ML-r²SCAN+rVV10 predicts that CuIn2Te2S2 in C2 has a spin polarization of the current of -17 %.